Task: estimate the ML-r²SCAN result for Cu4PdCo3 [P4/mmm].
Answer: plasma frequency along the direction where it is highest 6.02 eV

Task: estimate the ML-r²SCAN result for IrZnAg6 [I4/mmm].
Answer: plasma frequency along the direction where it is highest 6.17 eV

Task: estimate the ML-r²SCAN result for Ga2Zr5Ge2 [Cmce].
Answer: plasma frequency along the direction where it is highest 2.60 eV

Task: estimate the ML-r²SCAN result for Hf2NiSn2 [Cmmm].
Answer: plasma frequency along the direction where it is highest 4.68 eV